# Predictions of a model fitted to DFT for real and hypothetical materials (not first-principles results)

1. YNi/H-terminated diamond (111) Schottky junction: ML-r²SCAN with HSE06 band edges (remark: this method failed a lab check) electron barrier 3.34 eV